| Crystal | Space group | Theory | Predicted band gap [eV] |
|---|---|---|---|
| VW7O12 | No. 204 | ML-r2SCAN+U | 0.87 |